Machine-learning estimates, not calculations

Compound	Space group	Case	Theory	Remark	Result
α-Al2O3	-	nearest-neighbour pair of Y at a site normally held by Al and Mn substituting for Al	ML-estimated HSE06	shallow levels aren't counted	thermodynamic -1/-2 level above the valence band 7.39 eV
Hf0.5Zr0.5O2 in hafnia's polar orthorhombic form, with Hf and Zr in alternate (001) planes	-	empty O lattice site next to substitutional W on the Hf site	surrogate HSE06	shallow levels aren't counted	E(+4/+3) − E_VBM 2.84 eV
quartz (SiO2)	P3221	P on Si's site next to interstitial Cu	surrogate HSE06	shallow levels aren't counted	transition level above valence band (0/-2) 7.15 eV
3C-SiC	F-43m	Cr_i defect next to an extra Mn atom between lattice sites	estimated HSE06	shallow levels aren't counted	+3/+2 charge-state transition energy above the VBM 0.49 eV
baddeleyite-type HfO2	-	I_O-P_Hf complex	ML-HSE06	shallow levels aren't counted	ε(+2/0) above the valence band maximum 3.83 eV